A fitted model's guesses for known or invented materials (not simulated directly):

Calculations on TaO7 in No. 123 with ML-r2SCAN yield a predicted energy band gap of 0.0 eV.
Calculations on Ti2Pt3Zn2 in C2/m with ML-r2SCAN yield a predicted energy band gap of 0.0 eV.
Calculations on LaSr2Mg2Ga2 in No. 1 with ML-r2SCAN yield a predicted energy band gap of 0.0 eV.
With ML-r2SCAN+rVV10, we obtain for CuZr5Bi10 in No. 2 a predicted energy band gap of 0.0 eV.
Calculations on Sr3Be9Si2 in No. 71 with ML-r2SCAN yield a predicted energy band gap of 0.0 eV.
With ML-r2SCAN, we obtain for Mn3Ni24Ge5 in No. 123 a predicted energy band gap of 0.0 eV.
Calculations on AgGa6O9 in No. 10 with ML-r2SCAN yield a predicted energy band gap of 0.0 eV.
With ML-r2SCAN+rVV10, we obtain for Rb2SrCa6 in P-3m1 a predicted energy band gap of 0.0 eV.